According to ML-r2SCAN, Ce3ONS2 in P3 has a plasma frequency of 0.35 eV. According to ML-r²SCAN+rVV10, CoAl(110)/N-terminated MoN(11−20) (remark: this method failed a lab check) has a work of separation (WoS) of 2.35 J/m2.